All values below are estimates from a machine-learned model of what the named method would give, not calculations or measurements. Some random noise has been added.

What does estimated HSE06 give for the pair binding energy of an interstitial Co atom with P occupying one O site as its nearest neighbour in rutile GeO2 (remark: all defects neutral)? 3.0 eV.
For the relaxed work of separation for the interface between Al3Sc(111) and TaN(001) (rock salt structure) containing 4.2 S atoms per square nanometre (remark: not checked against measurements), the estimated r2SCAN value is 0.5 J/m².
For the first-neighbour pair formed by a substitutional Ga atom and Nb on the Si sublattice in silicon, the pairing energy (isolated neutral defects minus neutral pair, positive if bound) at the estimated HSE06 level of theory is 1.25 eV.
With exchange and correlation described by estimated HSE06, the binding energy (cost of moving the two defects far apart, all species neutral) for θ-Al2O3 containing an empty O lattice site and the P-on-Al substitution as nearest neighbours is 0.6 eV.
The relaxed work of separation (cost per unit area of detaching the film, with the impurity on the more favourable face) that estimated r2SCAN assigns to the interface between Ir(111) and B-ended aluminium diboride-type VB2(0001) containing an amount of P equivalent to 0.22 ML (remark: not checked against measurements) is 1.55 J/m2.
Estimated relaxed separation work (lower of the values for leaving the impurity on the film or on the substrate) for a layer of Ru(0001) on a substrate of HfO2(001) (baddeleyite structure) with an amount of Cl equivalent to 0.15 ML sandwiched between them (remark: this method failed a lab check: a work of adhesion's change between two substrates) (estimated r2SCAN+rVV10): 0.39 J/m2.
This section concerns a defect pair in rock-salt MgO with Cl on the O sublattice next to one O atom in an interstitial position, whose defect-pair binding energy (all species neutral, positive for attraction) in estimated HSE06 is 3.56 eV.
Estimated HSE06 defect-pair binding energy (all species neutral, positive for attraction) for a defect pair in MoS2 (P63/mmc) with Se at a site normally held by S next to Ge at a site normally held by Mo: about 0.01 eV.
For reference, the estimated r2SCAN energy of segregation (dopant at the optimal interface site minus dopant in the semiconductor) for an interstitial Mn atom at the interface between Cu (fcc) and Si(001) (remark: an idealized interface) is -1.63 eV.
Estimated HSE06 predicts the defect binding energy (pair and separate parts all uncharged, positive means bound) for the 1NN complex of the Cl interstitial with Na at a site normally held by Si in Si to be 2.5 eV.
The estimated r2SCAN number for the dopant segregation energy of Zn on a host lattice site at the interface between Co and Ge(110) (remark: an idealized interface) is -1.2 eV.
We consider substitutional Si on the Ge site at the junction of TaN (rock salt) and Ge(111) (remark: an idealized interface), for which the estimated r2SCAN interfacial segregation energy is about -0.5 eV.
The estimated r2SCAN+rVV10 functional places the work of separation (relaxed, with the impurity staying on whichever surface gives the lower energy) for the Ta(110)/rhombohedral trifluoride-type AlF3(10-10) junction incorporating 11.7 B atoms per square nanometre (remark: this method failed a lab check: a work of adhesion's change between two substrates) at 0.9 J/m².
